# A fitted model's guesses for materials that may not exist (not first-principles results)

Calculations on Gd3SbO7 (Cmcm, #63) with ML-r2SCAN (remark: without LO-TO splitting) yield a highest Γ-point phonon frequency of 786 cm-1. Calculations on Mg7Be8InS16 (P-4, #81) with ML-r2SCAN (remark: without LO-TO splitting) yield a highest Γ-point phonon frequency of 566 cm-1. Calculations on Ge15TeO32 (C2, #5) with ML-r2SCAN (remark: without LO-TO splitting) yield a highest Γ-point phonon frequency of 922 cm-1. With ML-r2SCAN+rVV10, we obtain for Ag2HgSiTe2S2 (C2, #5) (remark: without LO-TO splitting) a highest Γ-point phonon frequency of 490 cm-1. With ML-r2SCAN, we obtain for K2SnCl2F4 (P3, #143) (remark: without LO-TO splitting) a highest Γ-point phonon frequency of 542 cm-1. Calculations on MnZr6Cl15 (Im-3m) with ML-r2SCAN (remark: without LO-TO splitting) yield a highest Γ-point phonon frequency of 342 cm-1. With ML-r2SCAN+rVV10, we obtain for C22H20N6O10Zn (P-1) (remark: without LO-TO splitting) a highest Γ-point phonon frequency of 3529 cm-1. Calculations on Rb2Hg3S4 (C2/c) with ML-r2SCAN+rVV10 (remark: without LO-TO splitting) yield a highest Γ-point phonon frequency of 350 cm-1. With ML-r2SCAN, we obtain for La2Mn2Co2NiGe3 (C2/m, #12) (remark: without LO-TO splitting) a highest Γ-point phonon frequency of 268 cm-1. With ML-r2SCAN, we obtain for Ga7SbSe20 (Cm, #8) (remark: without LO-TO splitting) a highest Γ-point phonon frequency of 308 cm-1. Calculations on strontium iodide (Pbca, #61) with ML-r2SCAN (remark: without LO-TO splitting) yield a highest Γ-point phonon frequency of 137 cm-1. Calculations on Sr2CdWO6 (I4/m, #87) with ML-r2SCAN (remark: without LO-TO splitting) yield a highest Γ-point phonon frequency of 824 cm-1.